* ZnCuN4O12 (P-3m1), at 300 K: ML-r2SCAN+U monoisotopic lattice thermal conductivity 1.3 W m-1 K-1
* Nb7VN12 (#6): ML-r²SCAN predicted bandgap 0.0 eV
* Zr5TaFe5Mo7 (C2/m): ML-r²SCAN K0 173 GPa
* tetragonal ZrAl3(001) with an orthorhombic GaO2H(100) overlayer: ML-r2SCAN+rVV10 (remark: this method failed a lab check) interface separation energy 1.4 J/m^2
* Pd2Pt2Cu5Ag11 (#123): ML-r²SCAN predicted bandgap 0.0 eV
* V on ZnO(10-10): ML-r²SCAN specific interfacial energy -1.0 J/m^2
* Ba2Cu5In5 (#38): ML-r²SCAN predicted bandgap 0.0 eV
* Ba2La2Bi3 (#199): ML-r2SCAN+rVV10 G-modulus 19 GPa
* amorphous Sb44Si13W43: ML-r2SCAN with HSE06's shift (remark: a learned potential made the glass; this method failed a lab check) predicted Tauc gap energy ET 1.7 eV
* (2 2 1)-oriented TlHg surface (#221): ML-r²SCAN workfunction 3.8 eV
* amorphous SiO2/HfO2 with an oxide layer of 75% P and 25% Pa: ML-r²SCAN (remark: a learned potential made the glass; this method failed a lab check; the HfO2 is largely crystalline) ΔVT -0.56 V
* (1 1 0)-oriented NaHf2IrO6 surface (#205): ML-r²SCAN valence band maximum below the vacuum level 4.8 eV